Machine-learning estimates, not calculations

ferroelectric orthorhombic hafnium dioxide, Mn-Li pair (Mn<sub>i</sub>–Li<sub>i</sub>) by ML-HSE06 → pairing energy for (Li<sub>i</sub>–Mn<sub>i</sub>)<sup>•••</sup> from Li<sub>i</sub><sup>•</sup> + Mn<sub>i</sub><sup>••</sup> (energy cost of separating the pair) -0.21 eV